{"formula": "Ba6ZnCu4Rh2Au8", "sg": "#44", "xc": "ML-r2SCAN", "ε″ (interband, 2 eV)": 13.6}
{"formula": "LaGa2", "sg": "P63/mmc", "xc": "ML-r2SCAN", "ε″ (interband, 2 eV)": 25.1}
{"formula": "Ca2RuCu", "sg": "#38", "xc": "ML-r2SCAN", "ε″ (interband, 2 eV)": 14.6}
{"formula": "Al8In2Zn", "sg": "#12", "xc": "ML-r2SCAN", "ε″ (interband, 2 eV)": 25.5}
{"formula": "Ba6CoPd", "sg": "#17", "xc": "ML-r2SCAN", "ε″ (interband, 2 eV)": 11.0}
{"formula": "La3Al4Si2", "sg": "P63/mcm", "xc": "ML-r2SCAN", "ε″ (interband, 2 eV)": 20.8}
{"formula": "Ru2ZnN", "sg": "P63/mmc", "xc": "ML-r2SCAN", "ε″ (interband, 2 eV)": 23.9}
{"formula": "Hf2Sc3Co9Ni16Rh3", "sg": "#160", "xc": "ML-r2SCAN", "ε″ (interband, 2 eV)": 25.8}